# Output of a DFT surrogate for possibly hypothetical materials (not first-principles results)

1. Hf6TiRh3N4 (space group No. 6): ML-r2SCAN meta-GGA ħω_p 3.45 eV
2. Mn2Fe3Al3 (space group No. 6): ML-r2SCAN meta-GGA ħω_p 3.07 eV
3. Mg3AuAl3Ge2 (space group P-62m): ML-r2SCAN meta-GGA ħω_p 3.63 eV
4. Ca2YAl3 (space group No. 65): ML-r2SCAN meta-GGA ħω_p 4.16 eV
5. Nd4Mn24Ni2Sn (space group Cmmm): ML-r2SCAN meta-GGA ħω_p 1.53 eV
6. TiWRh2 (space group No. 63): an ML model of the bands' velocities (r²SCAN, with PBEsol's spin-orbit correction) unscreened plasma frequency ωp from the r²SCAN functional 3.88 eV
7. La2Th6Ni4Ge3As7 (space group No. 166): ML-r2SCAN meta-GGA ħω_p 2.02 eV
8. Ba2Pd2Ge (space group No. 12): ML-r2SCAN meta-GGA ħω_p 2.23 eV
9. SmNi2GeAs (space group No. 129): ML-r2SCAN meta-GGA ħω_p 4.30 eV
10. NbNi9Ge2 (space group P4/mmm): ML-r2SCAN meta-GGA ħω_p 2.08 eV
11. Na3Cu2Si2Ge3Te10 (space group No. 6): ML-r2SCAN meta-GGA unscreened plasma frequency ωp from the r²SCAN functional 1.84 eV
12. MoCrB4 (space group No. 71): ML-r2SCAN meta-GGA ħω_p 4.06 eV
13. Ta3Nb4W2 (space group C2/m): ML-r²SCAN, from the Fermi surface average plasma frequency 6.63 eV
14. SrPd2Y3 (space group Cmcm): ML-r2SCAN meta-GGA ħω_p 2.30 eV
15. OPtCuSr (space group F-43m): ML-r2SCAN meta-GGA ħω_p 4.08 eV
16. Al8Si12GeMo12Ir3 (space group No. 123): ML-r2SCAN meta-GGA ħω_p 3.32 eV
17. Sr3In7Cu5Ni2Ge4Ir (space group P-4m2): ML-r2SCAN meta-GGA ħω_p 4.56 eV
18. Sm4Ga2Si (space group Fd-3m): ML-r2SCAN meta-GGA ħω_p 1.49 eV
19. YNiAl11 (space group No. 12): ML-r2SCAN meta-GGA ħω_p 6.05 eV
20. Mn4Co15Ba (space group No. 123): ML-r2SCAN meta-GGA ħω_p 3.83 eV
21. HfNbZn4 (space group No. 166): ML-r2SCAN meta-GGA ħω_p 3.26 eV
22. Ti3SbS3 (space group No. 214): ML-r2SCAN meta-GGA ħω_p 1.89 eV
23. FePdPt (space group No. 44): ML-r2SCAN meta-GGA ħω_p 5.85 eV
24. Ca4Ag3F12 (space group No. 204): ML-r2SCAN meta-GGA ħω_p 0.30 eV
25. Hf2Sc4Si3C (space group R-3m): ML-r2SCAN meta-GGA ħω_p 2.79 eV
26. YTa2Te4 (space group No. 63): ML-r2SCAN meta-GGA ħω_p 1.74 eV
27. MnTi4S8 (space group No. 164): ML-r²SCAN+rVV10 ħω_p 2.33 eV
28. V2Pt4CrGe (space group No. 38): ML-r2SCAN meta-GGA ħω_p 2.30 eV
29. Ti3Tc2Ru (space group No. 65): ML-r2SCAN meta-GGA ħω_p 6.08 eV
30. MgInMo (space group P4/nmm): ML-r2SCAN meta-GGA ħω_p 4.64 eV
31. CaZr3N4 (space group Pm-3m): ML-r2SCAN meta-GGA unscreened plasma frequency ωp from the r²SCAN functional 6.11 eV
32. Zr2Ir2Ga (space group Immm): ML-r2SCAN meta-GGA ħω_p 4.37 eV